Estimates, from a fitted model

For each compound: ML-estimated room-temperature thermal conductivity [W/m·K]; ML-estimated Debye temperature [K]; ML-estimated highest zone-centre phonon frequency [cm⁻¹]; ML-estimated volume per atom [Å^3]; ML-estimated isotropic shear modulus [GPa]
ZrS5 is 4.1 230 520 22.5 14.2
Br₄O₅ is 1.7 160 740 19.69 8.0
Cd₂Ru₇O₁₆ is 5.8 430 730 11.10 64
LiY0.2Lu0.8F4 is 3.8 370 510 11.66 35.4
cubic Au₃NbS₃.₇₃Se₀.₂₇ (P4̄3m) is 1.1 170 410 23.7 16.9
ClH₄H₂PO₄ is 1.2 290 3200 11.00 7.7
rhombohedral SrGa₂GeS₆ (R3) is 1.0 280 430 22.5 22.4
Rb₃Lu₂Br₆F₃ is 0.80 160 370 29.0 11.7
RuH₆N₂O₁₀ is 1.5 290 3400 9.89 10.7
Fe₃AsIr is 6.2 290 310 13.13 61
GaSiSe₃ is 2.2 210 530 23.8 18.4
Mn₀.₉₉₀₃W₀.₀₀₉₇ is 5.9 420 310 12.25 75
KGaTe₂ is 1.3 160 230 32.2 11.9
Ca3S7Ir2 is 3.2 280 380 20.6 30.3
Mg₃AlN₃ is 7.4 680 800 11.96 71
FeIO is 4.4 210 580 21.1 19.6
Hf2Al2O7 is 3.4 600 900 10.47 124
Zn0.8Be0.2Se is 5.0 290 480 21.4 32.5
MgGa₁.₉Al₀.₁SnO₆ is 6.5 550 760 10.85 82
NiSe₂O₁₀ is 3.4 260 1000 14.91 13.3
PrNiSb is 7.3 250 200 22.5 36.9
CoRuAs is 7.4 330 300 12.97 75
Li₀.₀₄₅Ag₀.₂InCu₀.₇₀₅Te₂ is 1.6 180 240 30.3 17.5
Al₀.₈B₀.₂N is 13 960 990 9.71 136
Cd₀.₉Ba₀.₁C₂ is 6.3 260 1900 16.28 23.4
Al₀.₄₇Ga₁.₅₃O₃ is 10 610 800 10.13 88
Ba₂In₂Cu₄Ge₂S₁₁ is 0.8 280 400 22.2 26.0
Pb₀.₆₂₁Cd₀.₂₈₅Mg₀.₀₁₅Ba₀.₀₇₉F₂ is 0.67 230 420 15.64 22.6
LiTlS is 1.0 160 360 22.1 10.1
MgGa₀.₁Al₁.₉S₄ is 2.4 440 490 19.10 36.3
monoclinic Cs₂ZrO₃ (cesium metazirconate) (C2/c) is 1.2 230 660 22.0 19.3
Mn₃Sn₂Te₆ is 1.2 150 200 28.6 15.5